Properties predicted by machine learning for possibly hypothetical materials.

[ML-r2SCAN+U+rVV10 and HSE06] Cs2ZnH4 [Pnma, no. 62]: strongest infrared line's intensity = 1801 km/mol
[ML-r²SCAN] Sr2CaTeO6 [Fm-3m, no. 225]: strongest infrared line's intensity = 2174 km/mol
[ML-r2SCAN+rVV10 and r2SCAN] LiFeGeSe3 [C2/c, no. 15]: strongest infrared line's intensity = 343 km/mol
[ML-r2SCAN+U and HSE06] Sc2SiO4 [Pnma]: strongest infrared line's intensity = 1244 km/mol
[ML-PBEsol+U] Mg2HfRuO6 [I4/m, no. 87]: strongest infrared line's intensity = 3272 km/mol
[ML-r²SCAN] CaBe2S3 [C2/m, no. 12]: strongest infrared line's intensity = 729 km/mol
[ML-r²SCAN] RaZr2O5 [C2, no. 5]: strongest infrared line's intensity = 1172 km/mol
[ML-r²SCAN] Ca3Zn2Ge2N6 [C2/c, no. 15]: strongest infrared line's intensity = 1594 km/mol
[ML-r²SCAN] Cs3Rb6Sn3H21Ir2 [P-1, no. 2]: strongest infrared line's intensity = 4418 km/mol
[ML-r2SCAN+rVV10 and r2SCAN] Cu2InAlTe2Se2 [C2, no. 5]: strongest infrared line's intensity = 322 km/mol
[ML-r2SCAN and HSE06] AgPdF4 [C2/m, no. 12]: strongest infrared line's intensity = 527 km/mol
[ML-r2SCAN+rVV10 and r2SCAN] Na3LaTl3TeCl10 [P21/c, no. 14]: strongest infrared line's intensity = 490 km/mol
[ML-r2SCAN+rVV10 and r2SCAN] BaAu2CaSeS3 [P1, no. 1]: strongest infrared line's intensity = 338 km/mol
[ML-r²SCAN] Hf2Ni2GaBi [I-42d, no. 122]: strongest infrared line's intensity = 528 km/mol
[ML-r2SCAN+rVV10 and r2SCAN] Mg2B2Se5 [P-3m1, no. 164]: strongest infrared line's intensity = 2171 km/mol
[ML-r2SCAN and HSE06] Sr4AlFeAs2O12 [Fm-3m, no. 225]: strongest infrared line's intensity = 6734 km/mol
[ML-r2SCAN+U and HSE06] MgS2O6 [P-1, no. 2]: strongest infrared line's intensity = 1206 km/mol
[ML-r2SCAN+rVV10 and HSE06] Rb3GaS3 [P21/c, no. 14]: strongest infrared line's intensity = 269 km/mol
[ML-r²SCAN] W2Re2O13 [C2, no. 5]: strongest infrared line's intensity = 4525 km/mol
[ML-r2SCAN+rVV10 and HSE06] Cs2MnTe2 [Ibam, no. 72]: strongest infrared line's intensity = 151 km/mol
[ML-r²SCAN] ZrW2O8 [P213]: strongest infrared line's intensity = 5974 km/mol
[ML-r2SCAN+rVV10 and r2SCAN] AlRhCl6 [C2]: strongest infrared line's intensity = 375 km/mol
[ML-r2SCAN and HSE06] TlPdF4 [C2/m, no. 12]: strongest infrared line's intensity = 454 km/mol
[ML-r²SCAN] YSbO4 [C2/c]: strongest infrared line's intensity = 790 km/mol